# Learned estimates of DFT results for real and hypothetical materials (not first-principles results)

orthorhombic Ru₄Ga₃ (Pnma); ML-r²SCAN; maximum phonon frequency: 279 cm⁻¹
MoSO3 (R-3); ML-r²SCAN+U; maximum phonon frequency: 911 cm⁻¹